The numbers that follow are not calculations or measurements: all are machine-learned estimates of what the specified method would give. Some random noise has been added.

For cobalt at an interstitial site at the Sb/SiGe (110) interface (remark: an idealized interface), the solute segregation energy (energy with the dopant at its preferred interface site less that with it in the semiconductor) at the surrogate r2SCAN meta-GGA level of theory is -0.78 eV.
The predicted interface segregation energy (lowest-energy interface site minus semiconductor bulk site) for an interstitial scandium atom placed at the V3Rh-on-SiGe (001) interface (remark: an idealized interface), using surrogate r2SCAN meta-GGA, is -3.6 eV.
If surrogate r2SCAN meta-GGA is used for an interface between Cu and Ge (110) containing an extra hafnium atom between lattice sites (remark: an idealized interface), the resulting best-site segregation energy is about -2.4 eV.
In the surrogate r2SCAN meta-GGA description of one platinum atom in an interstitial position at the plane of contact between C49-TiSi2 and SiGe (110) (remark: an idealized interface), the energy of segregation (dopant at the optimal interface site minus dopant in the semiconductor) is about -2.5 eV.
Estimated segregation energy for a single magnesium atom replacing Si where BaGe6 (relaxed from COD 4341768) meets Si (001) (remark: an idealized interface) (surrogate r2SCAN meta-GGA): about -2.8 eV.
Next is gallium on a host lattice site at the boundary between Si (110) and a film of SrGe (remark: an idealized interface), where surrogate r2SCAN meta-GGA puts the dopant segregation energy (positive if the dopant prefers the semiconductor interior to every interface site) at -0.7 eV.
What does surrogate r2SCAN meta-GGA give for the segregation energy (minimum dopant energy over interface sites minus its energy within the semiconductor) of the Hf5Ge3/Ge (111) interface with substitutional indium (remark: an idealized interface)? about -0.8 eV.
Surrogate r2SCAN meta-GGA segregation energy (energy change on moving the dopant from inside the semiconductor to its most stable interface site) for interstitial molybdenum at the interface of SiGe (110) with an overlayer of Ru2Si (Co2Si type) (remark: an idealized interface): -1.55 eV.
In surrogate r2SCAN meta-GGA, the segregation energy (final minus initial energy as the dopant leaves the semiconductor interior for the best interface site) associated with a single scandium interstitial located at the Si (001)/Re2P boundary (remark: an idealized interface) is about -3.1 eV.
As for the TiSi (FeB type)/SiGe (001) interface with an extra nitrogen atom between lattice sites (remark: an idealized interface), the interface segregation energy (referenced to the dopant inside the semiconductor, negative if the best interface site attracts it) with surrogate r2SCAN meta-GGA comes out at -2.2 eV.
Within the surrogate r2SCAN meta-GGA approximation, the dopant segregation energy (positive if the dopant prefers the semiconductor interior to every interface site) for an interstitial fluorine atom at the buried interface of CaPb3 (relaxed from COD 5910096)-covered Si (001) (remark: an idealized interface) takes the value about -3.3 eV.
In the case of the Zr5Si3/Si (111) interface with an extra zirconium atom between lattice sites (remark: an idealized interface), the segregation energy per atom (most stable interface position minus a position inside the semiconductor) from surrogate r2SCAN meta-GGA is about -2.3 eV.
For the interfacial segregation energy for beryllium occupying one Si site at the interface that Si (110) forms with PdSn3 (remark: an idealized interface), the surrogate r2SCAN meta-GGA value is -1.05 eV.
Note that the surrogate r2SCAN meta-GGA interfacial segregation energy (energy at the preferred interface site, taking the semiconductor interior as zero) for a substitutional germanium atom in the interfacial region of Nb3Ge (A15)/Si (001) (remark: an idealized interface) is -0.1 eV.
In surrogate r2SCAN meta-GGA, the segregation energy (negative when the best interface site is more stable than a site inside the semiconductor) associated with an interstitial boron atom at the interface that SiGe (110) forms with ZrGe2 (remark: an idealized interface) is -4.0 eV.
Within surrogate r2SCAN meta-GGA, the segregation energy (final minus initial energy as the dopant leaves the semiconductor interior for the best interface site) for boron on the Si sublattice at the interface between Al0.6Hf0.4O1.7 and SiGe (001) (remark: an idealized interface; a learned potential made the glass) comes to -0.3 eV.
